Approximate values from a learned model for real and hypothetical materials (not first-principles results).

crystal, symmetry, case, method, remark, result
stack with a mixed oxide of holmium (75%) and calcium (25%) between amorphous SiO2 and amorphous HfO2, -, -, ML-r²SCAN, a learned potential made the glass; this method failed a lab check; the HfO2 is largely crystalline, V_t shift -0.50 V
Au3CuF9 (001) surface, C2221, from the bulk band edges, ML-r²SCAN, -, IP 7.7 eV
non-crystalline As21Hf28Sb13Se38, -, -, ML-r²SCAN, a learned potential made the glass, static dielectric constant 21
GeC2O4, R3m, -, ML-r²SCAN, -, modulus of rigidity (G) 8 GPa